Surrogate-model predictions for possibly hypothetical materials (not simulated directly):

strontium molybdate (SrMoO<sub>4</sub>) (space group C2/m, monoclinic) by ML-r²SCAN0 => static permittivity 6.10
CsRbMg2TiZn5O10 (space group P1) by ML-PBEsol+U => static permittivity 10.0